# Learned estimates of DFT results for materials that may not exist

At the ML-r2SCAN on a learned potential's paths level, Au vacancy (Va_Au) diffusion in hexagonal AuSe2V (space group No. 194) (ion charge: 1, path: the easiest) shows an E_m of 0.65 eV.
According to ML-r2SCAN+rVV10 on a learned potential's paths, Pr vacancy (Va_Pr) diffusion in tetragonal NiPr2Sb2 (space group No. 122) (path: the easiest) has an E_m of 1.98 eV.